Estimated by a model fitted to DFT

With ML-r²SCAN+rVV10, we obtain for Hf (10-10) [P6_3/mmc]/NbAs (001) [I4_1md] a work of separation of 4.4 J/m². With ML-r²SCAN+rVV10, we obtain for P63mc AlN(11-20) on Pnma SnS(100) a work of separation of 0.6 J/m². With ML-r²SCAN+rVV10, we obtain for HoTl (110) [Pm-3m]/HfO2 (100) [Pca2_1] (remark: this method failed a lab check: work of separation) a work of separation of 1.7 J/m². Calculations on La(111) on MoB(112) (α-MoB structure) with ML-r²SCAN+rVV10 (remark: this method has passed no lab check, and failed one on pairs that react) yield a work of separation of 3.1 J/m². Calculations on V2AlC (0001) [P6_3/mmc]/SrHg (111) [Pm-3m] with ML-r²SCAN+rVV10 yield a work of separation of 2.3 J/m². Calculations on Ta3Al2C (100) [P4_132]/MgTe2 (100) [Pa-3] with ML-r²SCAN+rVV10 (remark: this method failed a lab check: work of separation) yield a work of separation of 2.1 J/m². With ML-r²SCAN+rVV10, we obtain for P-6m2 TaN(11-20) on Pm-3m NiAl(110) a work of separation of 3.1 J/m². With ML-r²SCAN+rVV10, we obtain for TiRu (110) [Pm-3m]/ZnO (0001)A [P6_3mc] (remark: this method failed a lab check: work of separation) a work of separation of 3.1 J/m². With ML-r²SCAN+rVV10, we obtain for HfB12 (100) [Fm-3m]/NaNO3 (10-14) [R-3c] (remark: this method failed a lab check: work of separation) a work of separation of 0.8 J/m². With ML-r²SCAN+rVV10, we obtain for Ti3AlC (100) [Pm-3m]/CdSe (100) [F-43m] (remark: this method failed a lab check: work of separation) a work of separation of 2.3 J/m². With ML-r²SCAN+rVV10, we obtain for Ca(111) on VC(110) (rock salt structure) (remark: this method has passed no lab check, and failed one on pairs that react) a work of separation of 3.2 J/m². With ML-r²SCAN+rVV10, we obtain for Co2AlSi2 (01-11) [P-3m1]/CuAl (001) [C2/m] a work of separation of 3.4 J/m². With ML-r²SCAN+rVV10, we obtain for SrNbO3 (010) [Pnma]/Cu3NbSe4 (110) [P-43m] (remark: this method failed a lab check: work of separation) a work of separation of 1 J/m². Calculations on Mo2C (010) [Pbcn]/Nb2GaC (0001) [P6_3/mmc] with ML-r²SCAN+rVV10 yield a work of separation of 5.1 J/m². With ML-r²SCAN+rVV10, we obtain for Mo3B2 (201) [P4/mbm]/NbAs (001) [I4_1md] a work of separation of 4.6 J/m². With ML-r²SCAN+rVV10, we obtain for Mo3B2 (201) [P4/mbm]/CsGeI3 (11-20) [R3m] (remark: this method failed a lab check: work of separation) a work of separation of 1.5 J/m². Calculations on V (110) [Im-3m]/MoC (10-10) [P-6m2] with ML-r²SCAN+rVV10 yield a work of separation of 7 J/m². With ML-r²SCAN+rVV10, we obtain for ZrB12 (100) [Fm-3m]/AlGaN2 (100) [Pmc2_1] [wurtzite (11-20)] (remark: this method failed a lab check: work of separation) a work of separation of 3.4 J/m². Calculations on Ba2ZrO4 (110) [I4/mmm]/RbTmO2 (0001) [R-3m] with ML-r²SCAN+rVV10 yield a work of separation of 0.2 J/m². Calculations on Mo (110) [Im-3m]/TiAlN2 (001) [P4/mmm] [rock salt (100)] with ML-r²SCAN+rVV10 yield a work of separation of 3.2 J/m². With ML-r²SCAN+rVV10, we obtain for Fe3Al (110) [Fm-3m]/InGaO3 (11-20) [P6_3/mmc] (remark: this method failed a lab check: work of separation) a work of separation of 2.4 J/m². With ML-r²SCAN+rVV10, we obtain for LuRh2 (110) [Fd-3m]/Ti2AlN (0001) [P6_3/mmc] a work of separation of 4.9 J/m². Calculations on TiW (111) [Fd-3m] [bcc (111)]/ZrW2 (100) [Fd-3m] with ML-r²SCAN+rVV10 yield a work of separation of 5.2 J/m². Calculations on P-3m1 Ti2O(0001) on Pnnm Pd2B(010) with ML-r²SCAN+rVV10 yield a work of separation of 4.3 J/m².